Calculated results with some random noise added

Task: estimate the approximate HSE06 result for Al on In's site next to N on O's site in bixbyite In2O3.
Answer: binding energy (positive if they attract) (Fermi level at the conduction band's bottom) -0.1 eV

Q: What does approximate HSE06 give for Al in place of one Ga atom paired with a B atom occupying a Ga site in wurtzite GaN?
A: The binding energy (positive if they attract) (between neutral defects) is 0.09 eV.

Q: What does approximate HSE06 give for Ge on La's site next to interstitial H in hexagonal La2O3 [P-3m1]?
A: The binding energy at E_F = the host's own trapped hole's level is 0.91 eV.

Task: estimate the approximate HSE06 result for the nearest-neighbour pair of an empty Ge lattice site and the N-on-Ge substitution in Ge-I.
Answer: stabilization energy of the pair in N_Ge(-1) + v_Ge(-2) → N_Ge–v_Ge(-3) 1.36 eV

Task: estimate the approximate HSE06 result for the Be_Ga-Ga_i complex in β-Ga2O3 [C2/m] (remark: Be_Ga–Ga_i(+2) has rearranged away from the named sites).
Answer: binding energy (positive if they attract) (Be_Ga(-1) + Ga_i(+3) → Be_Ga–Ga_i(+2)) 3.3 eV

Task: estimate the approximate HSE06 result for a nearest-neighbor pair of a Zn_Ga substitution and substitutional Mg on the Ga sublattice in cubic GaAs.
Answer: binding energy with the Fermi level at mid-gap -0.18 eV

Task: estimate the approximate HSE06 result for a complex of the Si monovacancy and In occupying one Si site at nearest-neighbour separation in Si-I.
Answer: binding energy (positive if they attract) (between neutral defects) 1.82 eV

Task: estimate the approximate HSE06 result for the Al_Si-F_O pair in ZrSiO4 [I41/amd].
Answer: binding energy (positive if they attract) (Fermi level at the valence band's top) 0.43 eV

Task: estimate the approximate HSE06 result for substitutional Nb on the Mo site adjacent to the Se_S substitutional defect in bulk 2H-MoS2.
Answer: binding energy when E_F lies at the valence band's top -0.12 eV

Q: What does approximate HSE06 give for a complex of carbon on the silicon site and a hydrogen atom at an interstitial site in 4H-SiC [P63mc]?
A: The complex binding energy for total charge +1 is 1.63 eV.

Task: estimate the approximate HSE06 result for In substituting for Sn directly beside F occupying one O site in rutile SnO2 [P42/mnm].
Answer: binding energy (positive if they attract) (F_O(+1) + In_Sn(-1) → F_O–In_Sn(0)) 0.77 eV

Task: estimate the approximate HSE06 result for a Li_Al substitution beside lithium in place of one aluminum atom in wurtzite AlN (remark: Li_Al–Li_Al can rearrange into a lower defect).
Answer: pair binding energy at total charge -2 -0.25 eV

Task: estimate the approximate HSE06 result for the V_O defect and the O monovacancy on neighbouring sites in tetragonal SrTiO3 (remark: sensitive to the host's soft mode; the perfect host can distort, which the reference lacks; v_O–v_O(+4) may not be converged).
Answer: neutral binding energy -0.23 eV

Task: estimate the approximate HSE06 result for a nearest-neighbor pair of Ca replacing an Y atom and an Al_Y substitution in cubic Y2O3 [Ia-3].
Answer: association energy for Al_Y(0) + Ca_Y(-1) → Al_Y–Ca_Y(-1) 0.54 eV

Q: What does approximate HSE06 give for the O-on-C substitution next to Sn on the C sublattice in diamond?
A: The binding energy of the pair in charge state +2 is 2.72 eV.